Estimated by a model fitted to DFT

Calculations on Im-3m Fe(110) on R-3m CuAlO2(01-12) with estimated r²SCAN+rVV10 (remark: this method failed a lab check: work of separation) yield a work of separation of 1.6 J/m².
With estimated r²SCAN+rVV10, we obtain for hexagonal Ta2GaC (0001) on a pyroxene-type BiGaO3 (010) substrate (remark: this method failed a lab check: work of separation) a work of separation of 1.5 J/m².
With estimated r²SCAN+rVV10, we obtain for Cmcm CaAg(111) on Pnnm InS(100) (remark: this method failed a lab check: work of separation) a work of separation of 1.5 J/m².
Calculations on body-centered cubic K (110) on a 1T-PtTe2 (0001) substrate with estimated r²SCAN+rVV10 yield a work of separation of 0.9 J/m².